{"compound": "monoclinic europium magnesium chloride Eu₂Mg₃Cl₁₀", "space_group": "C2/m, #12", "method": "ML-r2SCAN shifted to the HSE06 gap", "onset of direct absorption at 1 per μm [eV]": 4.25}
{"compound": "Ba6Fe5O15", "space_group": "P1", "method": "ML-r2SCAN+U shifted to the HSE06 gap", "birefringence at 589 nm": 0.39}
{"compound": "monoclinic ZnSBr₂", "space_group": "C2, #5", "method": "ML-r²SCAN", "hole mass (along c) [m_e]": 2.67}
{"compound": "triclinic C₁₅H₁₃FO₅", "space_group": "P1̄, #2", "method": "ML-r2SCAN with spin–orbit coupling", "conduction spin splitting [meV]": 0.0}
{"compound": "P6/mmm NdGa2(0001) on Fm-3m RbF(100)", "method": "ML-r2SCAN+rVV10", "interface dipole [eV]": 3.63}
{"compound": "tetragonal cadmium metaphosphate (CdP₂O₆)", "space_group": "I4̄2d, #122", "method": "ML-r²SCAN", "density [g/cm³]": 3.73}
{"compound": "orthorhombic barium zirconium sulfide (BaZrS₃)", "space_group": "Pnma, #62", "method": "ML-r2SCAN+rVV10", "mean phonon frequency [cm-1]": 173}
{"compound": "orthorhombic silver palladium gallium oxide AgPdGaO₄", "space_group": "Imma, #74", "system": "T = 300 K", "method": "ML-r²SCAN", "frequency below which heat is carried (50%) [cm-1]": 65.9}
{"compound": "Ta2In4FeRh", "space_group": "Cmmm", "method": "ML-r²SCAN", "spin polarisation of current [%]": 10}
{"compound": "hexagonal gadolinium nickel boride GdNi₂B₂", "space_group": "P6₃/mmc, #194", "method": "ML-r²SCAN", "universal anisotropy index": 0.34}
{"compound": "tetragonal erbium manganese silicide Er₂Mn₃Si₅", "space_group": "P4/mnc, #128", "method": "ML-r²SCAN", "colour CIELAB (L*)": 75.1}
{"compound": "rhombohedral magnesium zirconium carbide MgZr₂C", "space_group": "R3m, #160", "method": "ML-r²SCAN", "reflectance (550 nm) [%]": 43.1}
{"compound": "cubic niobium gallium germanide Nb₆GaGe", "space_group": "Pm3̄, #200", "method": "ML-r²SCAN", "elastic constant (C44) [GPa]": 44.7}
{"compound": "cubic IrP₃(100) covered by cubic ZnSe(110)", "method": "ML-r2SCAN+rVV10 with HSE06 band edges", "conduction offset (film less substrate) [eV]": -0.10}
{"compound": "trigonal intermetallic Ba₃Pt₄In₂Zn₂", "space_group": "P3̄m1, #164", "method": "ML-r²SCAN", "formation energy with spin-orbit coupling [eV/atom]": -0.68}
{"compound": "cubic palladium boride Pd₂B", "space_group": "Fm3̄m, #225", "method": "ML-r²SCAN", "interband ε2 (0.75 eV)": 8.4}